monoclinic iron cobalt oxide FeCoO₂ in C2/m, (1 0 -1) face by ML-r2SCAN meta-GGA -> ionization energy 3.77 eV
amorphous HfNbZnOx (Hf:Nb:Zn = 78:16:6) by ML-r2SCAN with HSE06's shift (remark: a learned potential made the glass; this method failed a lab check) -> estimated Tauc gap 4.43 eV
monoclinic lead zirconium oxide PbZr₃O₂ in Pc, (1 1 -1) face by ML-r2SCAN+rVV10 -> work function 3.61 eV
triclinic MoSb₂O₈ in P-1 by ML-HSE06 hybrid DFT -> estimated band gap 2.98 eV